BaNiIrCu (R3m), (11-20) surface; ML-DFT (r2SCAN); surface formation energy: 1.15 J/m^2
Cu24PdTi4Mo3Se32 (I-42m); ML-DFT (r2SCAN); bulk modulus K: 38.3 GPa
interface of In0.125Al0.875As0.875P0.125 with InxGa1−xP (x = 0.9375), strained to InP (001); ML-HSE06 + SOC (remark: this method failed a lab check); ΔEv (In0.125Al0.875As0.875P0.125 relative to In0.9375Ga0.0625P): 0.09 eV
(01-12) CaPoO3 surface (R-3, #148), from the bulk band edges; ML-DFT (r2SCAN); valence band maximum below the vacuum level: 4.85 eV
Ir on GaN(10-10); ML-r2SCAN with HSE06 band edges (remark: this method failed a lab check); ΦBn: 1.48 eV
amorphous As77Ti12Ta11 oxynitride with 7% N; an ML model of a learned potential; mass density (ρ): 4.18 g/cc
Cs8Sb2Po (Immm); ML-r2SCAN+rVV10; valence-band hole effective mass: 1.93 m_e
BaNd2NiO5 (Immm, #71), neutral V_Ba center, Ba-rich; ML-r2SCAN+U; formation energy E_f: 7.32 eV
Y2Ni3Al (P63/mmc, #194); ML-DFT (r2SCAN); mean linear CTE at 300 K: 12.5 ppm/°C
melt-quenched amorphous Si0.46Zn0.41Ge0.13Ox; ML-DFT (r2SCAN) (remark: a learned potential made the glass); dielectric constant κ (static): 7.14
BaTiO3(010) [Amm2] with a GaSb(110) [F-43m] overlayer; ML-r2SCAN+rVV10 with HSE06 band edges; ΔEv (GaSb relative to BaTiO3): 3.41 eV
ordered CdTe0.2Se0.8 (P3m1, #156); ML-DFT (r2SCAN); E_form: -0.72 eV/atom